Neural-network predictions for possibly hypothetical materials.

ML-HSE06+D3 run on MgNi2GeS4 (space group #82) finished: ΔHf = -0.64 eV/atom